Output of a DFT surrogate for known or invented materials.

ML-r²SCAN, averaged at 300 K, over all directions run on Ba2Ti2Si6PbO20 [P-1, triclinic] finished: average effective mass of holes = 6.9 m₀
ML-r²SCAN+rVV10 run on NiMo2O5(SeO3)2 [P-1, triclinic] finished: mh* = 3.9 m₀
ML-r²SCAN+rVV10 run on NaAgSn2Br6 [R3, rhombohedral] finished: mh* = 1.23 m₀
ML-r²SCAN+rVV10 run on Cs2K2Si3Te6Se4 [P-1] finished: mh* = 2.24 m₀
ML-r²SCAN+U run on MnTi3Sb2(PO4)6 [P-1] finished: mh* = 29.4 m₀
ML-DFT-r2SCAN run on BaAl2ZnO5 [I4/mcm, tetragonal] finished: mh* = 2.25 m₀
ML-DFT-r2SCAN run on Al2Zn4AsPSe4 [C222] finished: mh* = 0.65 m₀
ML-r²SCAN+U run on WPoO6 [R-3, rhombohedral] finished: mh* = 2.59 m₀
ML-DFT-r2SCAN run on CsKNa4InSb3 [C2/c] finished: mh* = 1.09 m₀
ML-r²SCAN+rVV10 run on Cs10In7Ge2I21 [P-1] finished: mh* = 1.69 m₀
ML-DFT-r2SCAN run on Ca3Sc2N4 [Immm, orthorhombic] finished: mh* = 0.98 m₀
ML-r²SCAN+U+rVV10 run on Cs2VI2Cl4 [I4/mmm, tetragonal] finished: mh* = 1.75 m₀